Estimates, from a fitted model

# ML-estimated Debye temperature θ_D [kelvin]; ML-estimated volume per atom [Å³]; ML-estimated highest phonon frequency [cm⁻¹]
CaSm<sub>3</sub>Cd<sub>6</sub>Sb<sub>2</sub>Pt, 215 24.4 197
Au<sub>0.36</sub>Pd<sub>0.64</sub>Te<sub>2</sub>, 188 25.2 178
Mn<sub>5</sub>Al<sub>2</sub>SiB<sub>3</sub>, 614 10.45 765
ZrAu<sub>2</sub>, 223 18.28 175
LaRhAl5, 438 19.01 360
Al<sub>0.21</sub>Ta<sub>0.79</sub>, 272 17.57 336
Ne<sub>0.85</sub>S<sub>0.15</sub> [Fm-3m], 147 16.85 1172
YScGe<sub>2</sub>, 365 20.7 246
Sc3P4Fe, 493 16.46 388
LaTeSi3, 307 22.7 403
Rh<sub>1.08</sub>Ge<sub>0.85</sub>Ga<sub>0.15</sub>, 337 14.57 311
LiFe<sub>2</sub>Rh [I-4m2], 350 12.61 358
CrCoO, 479 10.29 478
Lu2NiB6 [Pbam], 631 9.92 907
Nb<sub>0.51</sub>Hf<sub>0.49</sub>, 164 20.0 188
LaNi<sub>2</sub>P<sub>1.63</sub>Ge<sub>0.37</sub>, 405 15.83 335
Mn<sub>1.85</sub>Fe<sub>0.15</sub>GeC [P6<sub>3</sub>/mmc], 471 11.33 651
TiGe16, 341 20.8 315
NaAl<sub>2</sub>Ru, 368 16.61 394
LaGePd, 235 22.4 203
CaSi2(FeO4)2, 558 11.95 1031
Co3SnO [Pm-3m], 293 12.03 435
MgCo5Si2, 499 11.74 425
CeIr<sub>4</sub>Si<sub>12</sub>, 408 15.40 470
MgAuO<sub>2</sub> [R-3m], 375 11.65 650
SnZn<sub>3</sub>O, 203 16.35 287
SbPSe, 211 25.4 375
CoSbPt, 255 16.25 223
Gd0.28Zr0.72Ge2, 366 18.82 266
Li2Pd3Si, 270 13.48 475
Cu<sub>5</sub>Bi<sub>8</sub>, 141 23.6 165
InAs<sub>0.26</sub>Sb<sub>0.74</sub>, 215 32.5 205